Values estimated by a neural network (not calculations)

[ML-HSE06] NaZrON(010) surface (Pmmn), from the bulk band edges: E_vac − E_VBM = 3.82 eV
[ML-r2SCAN+U] CaFePuO₆(0001) surface (P3̄1c), from the bulk band edges: E_vac − E_VBM = 7.07 eV
[ML-r²SCAN] BaY₂Zn₂HgS₇(112) surface (I4), from the bulk band edges: E_vac − E_VBM = 5.78 eV
[ML-HSE06] TiPoO₃(0001) surface (R3̄), from the bulk band edges: E_vac − E_VBM = 4.25 eV
[ML-r²SCAN] lead sulfate(010) surface (Cmcm), from the bulk band edges: E_vac − E_VBM = 7.94 eV
[ML-HSE06] CaFe2O4-type strontium yttrium oxide(100) surface, from the bulk band edges: E_vac − E_VBM = 4.66 eV
[ML-HSE06] Ag₂MoS₄(110) surface (I4̄2m), from the bulk band edges: E_vac − E_VBM = 6.19 eV
[ML-HSE06] ordered Mg₀.₂Cd₀.₈O(110) surface (I4̄), from the bulk band edges: E_vac − E_VBM = 6.53 eV
[ML-HSE06] YHSe(0001) surface (P6̄m2), from the bulk band edges: E_vac − E_VBM = 6.42 eV
[ML-r2SCAN+rVV10] ordered SnTe₀.₅Se₀.₅(110) surface (Pmc2₁), from the bulk band edges: E_vac − E_VBM = 4.64 eV
[ML-HSE06] KMgP(0001) surface (P6₃/mmc), from the bulk band edges: E_vac − E_VBM = 1.75 eV
[ML-r2SCAN+rVV10] chloryl fluoride(101) surface (P2₁2₁2₁), from the bulk band edges: E_vac − E_VBM = 8.61 eV